Machine-learning estimates, not calculations

| crystal | theory | remark | ideal work of separation [J/m^2] |
|---|---|---|---|
| P63mc CdBr2(0001) on P4/nmm NdOBr(001) | estimated r2SCAN+rVV10 | - | 0.2 |
| film of fcc silver (100) on orthorhombic ruthenium diboride (110) | estimated r2SCAN+rVV10 | - | 2.54 |
| film of tetragonal hafnium dihydride (101) on orthorhombic yttrium monosilicide (111) | estimated r2SCAN+rVV10 | - | 1.78 |
| film of rhombohedral RbLaSe2 (0001) on cubic gallium arsenide (111)A | estimated r2SCAN+rVV10 | - | 0.22 |
| P42/mnm NiF2(110) on F-43m AlP(110) | estimated r2SCAN+rVV10 | - | 1.21 |
| film of tetragonal scandium phosphate (110) on cubic lead sulfide (100) | estimated r2SCAN+rVV10 | - | 0.41 |
| film of MAX-phase Zr2InN (0001) on trigonal thulium oxysulfide (0001) | estimated r2SCAN+rVV10 | this method failed a lab check: work of separation | 2.75 |
| film of rhombohedral Ge4As2Te7 (0001) on cubic thallium hexachloroplatinate (111) | estimated r2SCAN+rVV10 | - | 0.37 |
| film of rock-salt lithium iodide (110) on tetragonal Rb2HgO2 (001) | estimated r2SCAN+rVV10 | - | 0.36 |
| film of hexagonal carbon (0001) on hexagonal cobalt (0001) | estimated r2SCAN+rVV10 | - | 0.83 |
| film of α-Pt2Si (101) on rhombohedral cesium germanium iodide (11-20) | estimated r2SCAN+rVV10 | this method failed a lab check: work of separation | 0.77 |
| I4/mmm TiGa3(101) on P63/mcm Zr5Al3C(10-10) | estimated r2SCAN+rVV10 | - | 3.13 |
| film of perovskite Ti3AlC (110) on monoclinic Nb2Se3 (10-1) | estimated r2SCAN+rVV10 | - | 2.85 |
| film of cubic ScPd3 (110) on fcc silver (110) | estimated r2SCAN+rVV10 | - | 3.29 |
| film of L12 ScRh3 (110) on cubic cadmium selenide (110) | estimated r2SCAN+rVV10 | this method failed a lab check: work of separation | 1.97 |
| film of bcc tantalum (110) on C15 ScNi2 (111) | estimated r2SCAN+rVV10 | - | 4.91 |